crystal & symmetry & functional & atomization energy per atom [eV per atom] \\
\hline
LiMgBeTlTe4 & No. 146 & ML-r²SCAN+rVV10 & 3.08 \\
Ba8Ga3Si43 (barium gallium silicide) & No. 155 & ML-r2SCAN meta-GGA & 4.42 \\
NdVGe3 & P63/mmc & ML-r2SCAN meta-GGA & 4.64 \\
NbZn2Se12 (niobium zinc selenide) & No. 63 & ML-r²SCAN+rVV10 & 3.18 \\